| formula | symmetry | theory | single-crystal elastic constant C12 [GPa] |
|---|---|---|---|
| Hf$_2$Ge$_3$ | Fmmm | ML-DFT (r2SCAN) | 72 |
| ScCo2C | P6222 | ML-DFT (r2SCAN) | 138 |
| VPt$_6$Cd | P4/mmm | ML-DFT (r2SCAN) | 191 |
| Sc$_3$PSe$_2$ | Immm | ML-DFT (r2SCAN) | 30 |
| TiTeSe | P3m1 | ML-r2SCAN+rVV10 | 24 |
| Rh$_7$PbS$_{14}$F$_8$ | C222$_1$ | ML-r2SCAN+rVV10 | 47 |
| Sc$_4$Ti$_6$Si$_{15}$Ge$_5$ | C2 | ML-DFT (r2SCAN) | 62 |
| InTi5Se8 | C2/m | ML-DFT (r2SCAN) | 30 |
| BaYbP$_2$ | I4/mmm | ML-r2SCAN+rVV10 | 37 |
| InGa(YO$_3$)$_2$ | R$\bar{3}$ | ML-DFT (r2SCAN) | 153 |
| La$_3$PtAlS$_7$ | P6$_3$ | ML-DFT (r2SCAN) | 38 |
| Mg$_2$BeAl$_3$S$_8$ | C2/m | ML-DFT (r2SCAN) | 54 |
| Nb$_4$GeC$_3$ | P6$_3$/mmc | ML-DFT (r2SCAN) | 149 |
| HfCr$_2$HgPtAu$_2$O$_{10}$ | P3 | ML-r2SCAN+U | 116 |
| Pd2IrTe6 | Pm-3m | ML-r2SCAN+rVV10 | 58 |
| Sc$_3$Se$_2$ | R$\bar{3}$c | ML-DFT (r2SCAN) | 61 |